Surrogate-model predictions for real and hypothetical materials:

Formula & Symmetry & System & Method & Result \\
\hline
NbV$_{13}$Ge$_{3}$Pd$_{4}$Rh & I4mm, tetragonal & - & ML-r²SCAN & plasma frequency 2.10 eV \\
VSb & Pnma & (101) surface & ML-r²SCAN & surface energy 0.90 J/m² \\